Estimates, from a fitted model

# ML-estimated formation enthalpy [eV per atom]; ML-estimated total thermal conductivity [W/m·K]; ML-estimated shear modulus [GPa]; ML-estimated Debye temperature Θ_D [kelvin]
KZnF4 is -2.45 2.2 18 308
Na4O5P [I4/m] is -2.36 2.7 31 482
Nb0.25Ta0.75O0.927 is -2.18 18 120 418
FeRu2B is -0.19 16 110 453
Sr2Ni3I6NCl is -0.95 0.72 11 147
TiHg2O4 is -1.66 1.7 24 213
GdIO [R-3m] is -2.96 2.7 23 201
MoC12 is 0.10 79 180 1061
KLa3F10 [Cmce] is -4.25 2.3 34 338
Ba2CuMoO6 is -2.43 2.3 56 360
Mg2HfO4 is -3.42 5.4 90 548
FeCl2O6 is -0.37 2.9 13 261
Ba2.13La0.001F0.87 is -1.80 5.9 6.7 127
FeN0.8645O0.0455 is -0.24 19 70 506
TlI3 [R-3] is -0.34 0.43 5.8 93.6
HfAlSi2 is -0.47 33 78 442
EuCoO3 is -2.42 5.9 90 441
Cd0.25Hg0.75Te is -0.23 1.1 15 142
TeIr2 is 0.08 19 46 216
Nb2Co is -0.13 15 62 347
GaRh2Mn is -0.63 21 73 323
Na3GaB4S9 [P21/m] is -0.86 2.0 12 264
Na2MoO2F4 [Pbcn] is -2.60 1.5 17 304
Rb3Tl2Cl3O6F8 is -1.35 0.62 7.7 158
VNO is -1.54 10 62 542
Si2P2O is -1.02 11 33 448
Ag3PSe4 is -0.17 0.33 11 159
Gd2TaZn2N5 is -1.20 3.2 80 391
EuAu2 is -0.75 24 23 156
Ga2AsHO5 is -1.78 2.5 32 374
RbTcSe4 is -0.63 1.1 7.7 139
SiTi3 [Fm-3m] is -0.51 13 69 430